Machine-learning estimates, not calculations

ML-hybrid DFT (HSE06) run on α-alumina (R-3c, No. 167), nitrogen on the oxygen site next to silver on the aluminum site (remark: shallow levels aren't counted) finished: transition level above valence band (+3/+2) = 0.74 eV
ML-DFT (r2SCAN) run on α-quartz silica (P3221, No. 154), bromine–vacancy pair moving on the oxygen sublattice, q = +1 finished: migration barrier = 4.44 eV
ML-hybrid DFT (HSE06) run on wurtzite AlN (P63mc), In on Al's site next to a vacancy of N finished: binding energy (positive if they attract) (In_Al(0) + v_N(-2) → In_Al–v_N(-2)) = 1.68 eV
ML-DFT (r2SCAN) run on polar orthorhombic hafnium oxide (Pca21, No. 29), Ru_{i} diffusion, q = +3 finished: migration barrier = 3.23 eV
ML-estimated hybrid DFT (HSE06) run on 4H-silicon carbide, gold on the silicon site next to arsenic on the carbon site finished: binding energy (positive if they attract) (As_C(+1) + Au_Si(-3) → As_C–Au_Si(-2)) = 2.07 eV
ML-estimated hybrid DFT (HSE06) run on cubic yttrium oxide (Ia-3, No. 206), sodium interstitial next to fluorine on the oxygen site finished: binding energy (positive if they attract) (between neutral defects) = 0.94 eV
ML-estimated hybrid DFT (HSE06) run on rutile germanium dioxide (P42/mnm, No. 136), As_{i} diffusion, q = -1 finished: migration barrier = 0.96 eV
ML-predicted hybrid DFT (HSE06) run on zircon-type hafnium silicate, silicon vacancy next to gallium on the hafnium site finished: binding energy (positive if they attract) (Fermi level at mid-gap) = -1 eV
estimated hybrid DFT (HSE06) run on zinc-blende gallium arsenide, nickel interstitial next to antisite arsenic on the gallium sublattice (remark: shallow levels aren't counted) finished: transition level above valence band (+2/+1) = 0.39 eV
surrogate hybrid DFT (HSE06) run on α-gallium nitride, zirconium on the gallium site next to calcium on the gallium site finished: binding energy (positive if they attract) (Ca_Ga(-1) + Zr_Ga(+1) → Ca_Ga–Zr_Ga(0)) = 0.56 eV
ML-DFT (r2SCAN) run on diamond-cubic carbon (Fd-3m, No. 227), Ag_{i} diffusion, q = -1 finished: migration barrier = 5.3 eV
ML-predicted hybrid DFT (HSE06) run on monoclinic zirconia, titanium on the zirconium site next to indium on the zirconium site finished: binding energy (positive if they attract) (In_Zr(-1) + Ti_Zr(-1) → In_Zr–Ti_Zr(-2)) = -0.13 eV
ML-predicted hybrid DFT (HSE06) run on cubic gallium phosphide, zirconium on the gallium site next to tin on the gallium site (remark: shallow levels aren't counted) finished: transition level above valence band (+1/0) = 1.76 eV
ML-predicted hybrid DFT (HSE06) run on CaF2 (Fm-3m), Cu on Ca's site next to Mg on Ca's site (remark: shallow levels aren't counted) finished: transition level below conduction band (0/-1) = 5.8 eV
ML-hybrid DFT (HSE06) run on rutile tin dioxide (P42/mnm, No. 136), sodium on the tin site next to beryllium on the tin site (remark: shallow levels aren't counted) finished: transition level above valence band (-2/-3) = 1.91 eV
ML-DFT (r2SCAN) run on orthorhombic nickel monosilicide (Pnma, No. 62), molybdenum–vacancy pair moving on the silicon sublattice finished: migration barrier = 1.78 eV
ML-estimated hybrid DFT (HSE06) run on tetragonal strontium titanate, nickel interstitial next to chlorine on the oxygen site (remark: shallow levels aren't counted) finished: transition level above valence band (+3/+2) = 1.89 eV
estimated hybrid DFT (HSE06) run on α-tin monoxide (P4/nmm, No. 129), iron interstitial next to fluorine on the oxygen site finished: binding energy (positive if they attract) (F_O(+1) + Fe_i(0) → F_O–Fe_i(+1)) = 0.12 eV
estimated hybrid DFT (HSE06) run on anatase TiO2 (I41/amd), Ag on Ti's site next to N on O's site (remark: shallow levels aren't counted) finished: transition level below conduction band (+5/+4) = 2.97 eV
ML-estimated hybrid DFT (HSE06) run on rock-salt magnesium oxide (Fm-3m, No. 225), chlorine–vacancy pair moving on the oxygen sublattice, q = +3 finished: migration barrier = 2.35 eV
surrogate hybrid DFT (HSE06) run on c-silicon, nickel interstitial next to an iron interstitial (remark: shallow levels aren't counted) finished: transition level above valence band (+1/0) = 0.74 eV
ML-predicted hybrid DFT (HSE06) run on zinc-blende ZnS (F-43m), F on S's site next to interstitial H finished: binding energy (positive if they attract) (between neutral defects) = 3.1 eV
ML-predicted hybrid DFT (HSE06) run on bixbyite scandium oxide (Ia-3, No. 206), fluorine–vacancy pair moving on the oxygen sublattice, q = +3 finished: migration barrier = 1.04 eV
ML-estimated hybrid DFT (HSE06) run on 2H-tungsten diselenide, rhenium on the tungsten site next to rhenium on the tungsten site finished: binding energy (positive if they attract) (Re_W(0) + Re_W(+1) → Re_W–Re_W(+1)) = 0.12 eV